Estimates for ideal, clean interfaces

- RuAl(110) on Sr-ended SrSnO3(010) (orthorhombic perovskite structure): estimated r2SCAN+rVV10 (remark: this method failed a lab check: a work of adhesion's change between two substrates) reversible work per unit area to separate the interface into two free surfaces 0.91 J/m2
- Im-3m V(110) on Im-3m Li(100): estimated r2SCAN+rVV10 work per unit area to separate the interface into two free surfaces 2 J/m2